Crystal & Functional & Remark & Valence band lineup (GaSb measured from In0.4375Al0.5625As0.5P0.5) [eV] \\
\hline
GaSb/In0.4375Al0.5625As0.5P0.5 on GaSb(110) & ML-HSE06 with spin–orbit coupling & this method failed a lab check & 0.8 \\